Machine-learning estimates, not calculations

- diamond (C), C_i-Zn_C complex: surrogate HSE06 binding energy Eb (positive means attraction) for (Zn_C-C_i)⁻ formed from Zn_C⁻ + C_i⁰ 3.36 eV
- hexagonal BN, Cl_i-Ta_B complex: ML-HSE06 binding energy Eb (positive means attraction) for (Ta_B-Cl_i)⁻ formed from Ta_B⁰ + Cl_i⁻ 1.87 eV
- 4H-SiC [P63mc], As on Si's site next to Sb on Si's site: ML-predicted HSE06 binding energy Eb (positive means attraction) for (As_Si-Sb_Si)⁰ formed from As_Si⁺ + Sb_Si⁺ + 2 e⁻ -0.06 eV
- monoclinic ZrO2, S_O-Mg_Zr complex: ML-HSE06 binding energy Eb (positive means attraction) for neutral defects 3.1 eV
- MgO [Fm-3m], Cd on Mg's site next to interstitial H: estimated HSE06 binding energy Eb (positive means attraction) for EF = Ev + Eg/2 0.23 eV
- bixbyite In2O3 [Ia-3, no. 206], Mn_i-Cl_i complex: ML-estimated HSE06 binding energy Eb (positive means attraction) for (Cl_i-Mn_i)³⁺ formed from Cl_i⁺ + Mn_i²⁺ -0.45 eV
- wurtzite ZnO, N_i-Al_Zn complex: surrogate HSE06 binding energy Eb (positive means attraction) for neutral defects 1.77 eV
- α-quartz SiO2 [P3221], As on O's site next to interstitial O: ML-estimated HSE06 binding energy Eb (positive means attraction) for (As_O-O_i)⁺ formed from As_O⁺ + O_i⁰ 4.55 eV
- β-Si3N4, Ti_Si-Ti_Si complex: ML-HSE06 binding energy Eb (positive means attraction) for (Ti_Si-Ti_Si)⁰ formed from Ti_Si⁰ + Ti_Si⁰ 0.09 eV
- ZnTe [F-43m], C on Zn's site next to Ta on Zn's site: surrogate HSE06 binding energy Eb (positive means attraction) for (C_Zn-Ta_Zn)⁻ formed from C_Zn⁰ + Ta_Zn⁻ 0.9 eV
- A-La2O3, Ti_La-Ag_La complex: surrogate HSE06 binding energy Eb (positive means attraction) for (Ag_La-Ti_La)⁻ formed from Ag_La²⁻ + Ti_La⁺ 0.55 eV
- zinc-blende Si0.5Ge0.5 [F-43m, no. 216], F_i-La_Ge complex, ordered arrangement of the alloy atoms: ML-estimated HSE06 binding energy Eb (positive means attraction) for neutral defects 1.58 eV
- theta-Al2O3 [C2/m, no. 12], Sc_Al-Mo_Al complex: estimated HSE06 binding energy Eb (positive means attraction) for neutral defects 0.11 eV
- 2H-WSe2, Lu_W-Cu_W complex: surrogate HSE06 binding energy Eb (positive means attraction) for EF = Ev + Eg/2 0.52 eV
- β-Ga2O3, Mo_Ga-As_Ga complex: estimated HSE06 binding energy Eb (positive means attraction) for (As_Ga-Mo_Ga)³⁺ formed from As_Ga²⁺ + Mo_Ga⁺ -0.6 eV
- wurtzite GaN, Li_i-Li_i complex: ML-predicted HSE06 binding energy Eb (positive means attraction) for (Li_i-Li_i)²⁺ formed from Li_i⁺ + Li_i⁺ -0.29 eV